Estimates for ideal, clean interfaces

Cmcm YGe(001) on P6/mmm YSi2(10-11) by ML-predicted r2SCAN+rVV10 -> W_sep 2.22 J m-2
HfSiS(001) with a gold(111) overlayer by ML-predicted r2SCAN+rVV10 -> W_sep 0.77 J m-2
barium zirconate (110) with an indium phosphide (100) overlayer by ML-predicted r2SCAN+rVV10 -> W_sep 0.73 J m-2
lanthanum disilicate (011) with a HfRu(110) overlayer by ML-predicted r2SCAN+rVV10 (remark: this method failed a lab check: work of separation) -> W_sep 1.34 J m-2
cerium(001)/Nb-terminated niobium diboride (0001) by ML-predicted r2SCAN+rVV10 (remark: this method has passed no lab check, and failed one on pairs that react) -> W_sep 3.37 J m-2
strontium(001)/B-terminated scandium diboride (0001) by ML-predicted r2SCAN+rVV10 (remark: this method has passed no lab check, and failed one on pairs that react) -> W_sep 2.91 J m-2
Pm-3m RuAl(100) on P4/nmm LaCuOS(101) by ML-predicted r2SCAN+rVV10 (remark: this method failed a lab check: work of separation) -> W_sep 2.34 J m-2
Zr5Si3(10-10) with a copper(II) sulfide (0001) overlayer by ML-predicted r2SCAN+rVV10 -> W_sep 4.25 J m-2
RbSmSe2(10-11) with a SrPd5(10-10) overlayer by ML-predicted r2SCAN+rVV10 (remark: this method failed a lab check: work of separation) -> W_sep 1.18 J m-2
ScPt(110) with a tetrapalladium sulfide (100) overlayer by ML-predicted r2SCAN+rVV10 -> W_sep 3.47 J m-2
cerium(001)/tungsten dioxide (100) by ML-predicted r2SCAN+rVV10 (remark: this method has passed no lab check, and failed one on pairs that react) -> W_sep 2.7 J m-2
Bi2TeO6(010) with a PrSF(001) overlayer by ML-predicted r2SCAN+rVV10 -> W_sep 1.18 J m-2